Surrogate-model predictions

At the ML-estimated r²SCAN+rVV10 level, a hexagonal Ti2GaN (0001)/orthorhombic Al4CO4 (110) junction (remark: this method failed a lab check: work of separation) shows a work per unit area to separate the interface into two free surfaces of 1.8 J/m2.

At the ML-estimated r²SCAN+rVV10 level, a tetragonal AgAlS2 (101)/cubic ScF3 (110) junction shows a work per unit area to separate the interface into two free surfaces of 1 J/m2.

At the ML-estimated r²SCAN+rVV10 level, a tetragonal SrTiN2 (001)/rhombohedral Ba3Nb2O8 (01-12) junction shows a work per unit area to separate the interface into two free surfaces of 0.8 J/m2.

According to ML-estimated r²SCAN+rVV10, the Pt3Sn (111)–TiAl-terminated Ti3AlC (001) interface (remark: this method has passed no lab check, and failed one on pairs that react) has a reversible work per unit area to separate the interface into two free surfaces of 3.9 J/m2.